ML estimates for materials that may not exist (not simulated directly)

ML-r²SCAN with HSE06 band edges predicts that NbSi2 on AlN(10-10) (remark: this method failed a lab check) has an electron barrier of 2.32 eV. ML-r²SCAN+rVV10 predicts that a dilute Ir solute in C (P63/mmc) has a heat of solution from its element of 5.61 eV. ML-r²SCAN with HSE06's shift predicts that glassy Te0.45Se0.25Si0.17Ag0.13 (remark: a learned potential made the glass; this method failed a lab check) has a predicted Tauc gap of 0.66 eV. ML-r²SCAN+D3 gives glassy Se0.86As0.14 (remark: a learned potential made the glass) a predicted gap without tail states of 1.61 eV. ML-HSE06 gives amorphous Zr55Al26Ta14Mo5 oxide (remark: a learned potential made the glass) a predicted gap with tail states of 4.40 eV. ML-r²SCAN+rVV10 predicts that glassy Te0.56Ge0.25Sb0.14Se0.05 (remark: a learned potential made the glass) has a density of 5.55 g/cm³. ML-HSE06 on a learned potential's paths gives vacancy-mediated Bi self-diffusion in tetragonal beta-Bi2O3 (ion charge: 3, path: the easiest) a migration barrier of 0.94 eV. ML-r²SCAN+rVV10 gives hexagonal BaBr2 (P-62m, hexagonal) (remark: without LO-TO splitting) a highest zone-center phonon frequency of 143 cm-1. ML-r2SCAN gives the (231) face of tetragonal MgRh4 (I4/m, tetragonal) a work function of 4.49 eV. ML-HSE06 predicts that glassy Se0.8Si0.13As0.07 (remark: a learned potential made the glass) has a predicted gap without tail states of 2.41 eV. ML-HSE06 gives BaCa3GeP4 (P42/nmc) an electronic permittivity of 7.47. ML-r2SCAN predicts that the Lu3Ni/HfO2 interface (remark: a learned potential made the glass) has a unrelaxed work of separation of 3.96 J/m².